{"compound": "CaAu3Sn2", "space_group": "#12", "method": "ML-r²SCAN", "elastic constant (C12) [GPa]": 61}
{"compound": "SrLa2C2", "space_group": "#139", "method": "ML-r²SCAN", "elastic constant (C12) [GPa]": 32}